# Predictions of a model fitted to DFT for possibly hypothetical materials (not calculations)

Calculations on SrSeO4 (Cmcm) with ML-HSE06 yield a predicted band gap of 5.9 eV.

With ML-PBE0, we obtain for K₂HfO₃ (C2/c) a predicted band gap of 6.0 eV.